Surrogate-model predictions

{"formula": "diamond cubic Si", "sg": "Fd-3m", "case": "Mg on Si's site next to interstitial Cl", "xc": "estimated HSE06", "stabilization energy of the pair in Mg_Si(0) + Cl_i(+1) → Mg_Si–Cl_i(+1) [eV]": 1.53}
{"formula": "4H-SiC", "sg": "P63mc", "case": "magnesium on the silicon site next to interstitial sodium", "xc": "ML-predicted HSE06", "binding energy associated with Mg_Si(0) + Na_i(+1) → Mg_Si–Na_i(+1) [eV]": 0.52}
{"formula": "low quartz (SiO2)", "case": "complex of F substituting for O and Nb on the Si site", "xc": "estimated HSE06", "binding energy for F_O(+1) + Nb_Si(0) → F_O–Nb_Si(+1) [eV]": 0.95}
{"formula": "monoclinic HfO2", "case": "interstitial Na atom next to an extra F atom between lattice sites", "xc": "surrogate HSE06", "association energy for F_i(0) + Na_i(+1) → F_i–Na_i(+1) [eV]": 0.45}
{"formula": "diamond-cubic germanium", "case": "complex of a vanadium interstitial defect and a vanadium interstitial defect", "xc": "surrogate DFT-HSE06", "E_bind (isolated defects minus complex) for neutral defects [eV]": 1.3}
{"formula": "anatase (TiO2)", "case": "nearest-neighbour pair of one In atom in place of a host Ti atom and a single C atom replacing O", "xc": "ML-HSE06", "fixed-charge binding energy (q = +5) [eV]": 0.89}
{"formula": "diamond (C)", "case": "Cd_C-S_C pair", "xc": "surrogate HSE06", "binding energy of the neutral pair [eV]": 7.02}
{"formula": "theta-Al2O3", "sg": "C2/m", "case": "Si occupying one Al site in the first coordination shell of a single Zr atom replacing Al", "xc": "ML-HSE06", "stabilization energy of the pair in Si_Al(+1) + Zr_Al(+1) → Si_Al–Zr_Al(+2) [eV]": -0.41}